Neural-network predictions for possibly hypothetical materials (not calculations)

compound; symmetry; functional; high-frequency dielectric constant ε_∞ (r2SCAN)
Rb₂Na₂NbTe₂Se; R3̄m; ML-DFT-r2SCAN; 5.55